Crystal  Symmetry  Theory  Hole mass [m_e]
C14H12CoB4O5  No. 12  ML-r²SCAN+rVV10  13.6